Surrogate-model predictions

cubic indium phosphide (100) covered by L21 Co2MnAl(100) was studied in ML-r2SCAN+rVV10 (remark: this method failed a lab check: work of separation), where its work of separation equals 2.97 J/m².
Within ML-r2SCAN+rVV10, monoclinic beryllium diphosphide (110) covered by tetragonal zirconia(100) is found to have a work of separation of 0.64 J/m².
cubic lanthanum dihydride (111) covered by MAX-phase Zr2InN(0001) was studied in ML-r2SCAN+rVV10, where its work of separation equals 1.91 J/m².
Within ML-r2SCAN+rVV10, orthorhombic Hf3AlN(021) covered by tetragonal Nb3Si(100) is found to have a work of separation of 3.98 J/m².
Within ML-r2SCAN+rVV10, the rhodium(111)–B-terminated hafnium diboride (0001) interface (remark: this method has passed no lab check, and failed one on pairs that react) is found to have a work of separation of 5.39 J/m².
the beryllium(0001)–disilicon dinitride oxide (010) interface was studied in ML-r2SCAN+rVV10 (remark: this method failed its lab check), where its work of separation equals 1.88 J/m².
tetragonal Ti5Si4(001) covered by cubic MgAu(110) was studied in ML-r2SCAN+rVV10, where its work of separation equals 2.26 J/m².
Within ML-r2SCAN+rVV10, cubic AuZn(110) covered by cubic TmAu(110) is found to have a work of separation of 2.49 J/m².
Within ML-r2SCAN+rVV10, tetragonal potassium uranate (001) covered by β-Mo2N(001) (remark: this method failed a lab check: work of separation) is found to have a work of separation of 0.96 J/m².
Within ML-r2SCAN+rVV10, Pm-3m YAg(110) on Pm-3m LaCd(100) is found to have a work of separation of 1.74 J/m².
Within ML-r2SCAN+rVV10, Pm-3m RuAl(100) on P63/m Si3N4(10-10) (remark: this method failed a lab check: work of separation) is found to have a work of separation of 3.72 J/m².
Within ML-r2SCAN+rVV10, Heusler Co2MnGe(110) covered by hexagonal Sc5Si3(10-10) is found to have a work of separation of 3.58 J/m².